Surrogate-model predictions

[ML-r2SCAN+rVV10] GaP(110)/Ca3WO6(001) stack: ideal work of separation (W_sep) = 1.24 J m⁻²
[ML-r2SCAN+rVV10] AlF3(10-11)/MgO2H2(0001) stack: ideal work of separation (W_sep) = 0.33 J m⁻²
[ML-r2SCAN+rVV10] Pm-3m TmAu(111) on Pm-3m YZn(110): ideal work of separation (W_sep) = 2.23 J m⁻²
[ML-r2SCAN+rVV10] ScAl3(100)/Zr3Al3C5(0001) stack: ideal work of separation (W_sep) = 2.25 J m⁻²
[ML-r2SCAN+rVV10] PtSi(011)/FePt(101) stack: ideal work of separation (W_sep) = 2.92 J m⁻²
[ML-r2SCAN+rVV10] MgAu(110)/Pd2Si(10-10) stack: ideal work of separation (W_sep) = 2.42 J m⁻²
[ML-r2SCAN+rVV10] NbIr(101)/AlSb(110) stack (remark: this method failed a lab check: work of separation): ideal work of separation (W_sep) = 2.2 J m⁻²
[ML-r2SCAN+rVV10] Fm-3m Ir(100) on P42/mnm ZnF2(101) (remark: this method failed a lab check: work of separation): ideal work of separation (W_sep) = 1.07 J m⁻²